At the ML-r²SCAN level, Zn3CuSr3 (space group C2/m) shows a plasma energy ħω_p of 3.05 eV.
At the ML-r2SCAN+rVV10 level, amorphous Si56Sr44 oxynitride with 40% N (remark: a learned potential made the glass) shows a material density of 3.68 g/cm³.